# Machine-learning estimates (not simulated directly)

When ScNb4O5F in P4/mmm is calculated with ML-hybrid DFT (HSE06), the predicted band gap is 0.0 eV.
When Rb6BaH3Cl2 in R3m is calculated with ML-hybrid DFT (HSE06), the predicted band gap is 0.0 eV.
When Ba4Y2Mn6O13 in Pmmm is calculated with ML-hybrid DFT (HSE06), the predicted band gap is 2.3 eV.
We ran ML-hybrid DFT (HSE06) on Rb3VOH5 in I4mm and found that its predicted band gap is 3.1 eV.